Estimates from a network trained on simulations for known or invented materials (not calculations):

Ga3Pd2Rh in P4/mmm, tetragonal by ML-DFT-r2SCAN -> unscreened plasma frequency 6.10 eV
Co2Mn8C in P4/mmm, tetragonal by ML-DFT-r2SCAN -> unscreened plasma frequency 2.49 eV
Hf3ScMg2N6 in C2/m, monoclinic by ML-DFT-r2SCAN -> unscreened plasma frequency 4.08 eV
Tb2NbCuNi2Pt7 in Pmmm by ML-DFT-r2SCAN -> unscreened plasma frequency 3.31 eV
La2GeBi2As3Pd9 in P1 by ML-DFT-r2SCAN -> unscreened plasma frequency 2.81 eV
Mn6Sb2PSe3 in R-3m, rhombohedral by ML-DFT-r2SCAN -> unscreened plasma frequency 2.19 eV
Ga3In6Mg8La3Sr10 in R-3m, rhombohedral by ML-DFT-r2SCAN -> unscreened plasma frequency 1.68 eV
PtPd3Ir2Zn6 in Pbca, orthorhombic by ML-DFT-r2SCAN -> unscreened plasma frequency 4.99 eV